Surrogate-model predictions for real and hypothetical materials (not calculations):

ML-r2SCAN+rVV10 with HSE06 band edges run on Mn2Be2TeSe3 [C2], Te on the Se site (remark: further charges may be stable) finished: transition level above valence band (+1/0) = 0.10 eV
an ML model of a calculation of effective masses (r2SCAN on HSE06+D3's structure, without spin-orbit coupling) run on Sb2In4Se9 [P21/m] finished: mean hole mass = 1.29 mₑ